{"formula": "CaGe", "sg": "Cmcm, no. 63", "xc": "ML-r2SCAN", "remark": "without LO-TO splitting", "highest zone-center phonon [cm⁻¹]": 229}
{"formula": "HfIr3/BP(001) Schottky junction", "xc": "ML-r2SCAN with HSE06 band edges", "remark": "this method failed a lab check", "electron barrier [eV]": 1.15}
{"formula": "SrCaC2O6", "sg": "P2_1/m, no. 11", "case": "antisite Sr on the Ca sublattice, defect formation energy minimized over growth conditions", "xc": "ML-r2SCAN with HSE06 band edges", "remark": "further charges may be stable", "formation energy with Fermi level in mid gap [eV]": 0.28}
{"formula": "TlP3O9", "sg": "Cc, no. 9", "xc": "ML-r2SCAN", "static dielectric constant": 7.2}